Estimates, from a fitted model

compound | ML-estimated energy gap [eV]
Ba3 Eu1 O6 Rh1 = 1.89
AgGePdS4 = 1.67
Sr0.9Ba0.1Lu2Te4 = 1.46
RbAlTe3O8 = 4.05
Cu0.65Ga0.5535Al0.0615Ge0.375S2 = 2.33
NaBiS1.8Se0.2 = 0.99
Cu1 Er1 Se3 Tl1 (Cmcm, No. 63) = 1.33
YAg(WO4)2 = 3.49
Al1 Na4 Se5 Yb1 = 2.11
Ag1 Tb1 Te2 = 1.15
In1 Li5 S4 = 3.60
Si0.51Ge0.49Se2O6 (P2_1/c, No. 14) = 5.26
bismuth monochloride = 0.58
Ni0.95Fe0.05O = 3.68
Na0.22K0.78Ag2PS4 = 2.91
Ba1 Mg1 S2 = 3.83
Gd0.99Ho0.01NbO4 = 4.96
Li0.105Cs0.245CoO2 = 1.10
Ca0.8Cd0.2LaFeO4 = 2.40
Al1 Ba1 Ga1 S4 (P4/nbm, No. 125) = 4.20
P-3m1 Ba1.812H2.618F0.87Br0.13 = 3.22
Cu1 F10 H4 N5 O2 = 3.41
Ga1 Mn1 S1 Se4 (I-4, No. 82) = 1.77
Rb2Hg0.7Ba0.3I4 = 2.87